Output of a DFT surrogate (not first-principles results):

## a-Tm₀.₆Y₀.₄O₁.₂₉N₀.₁₄/4H-SiC gate stack
ML-r2SCAN with hybrid band edges results
remark: a learned potential made the glass; this method failed a lab check; 4f levels left out
conduction-edge offset (Tm₀.₆Y₀.₄O₁.₂₉N₀.₁₄ relative to 4H-SiC): 0.00 eV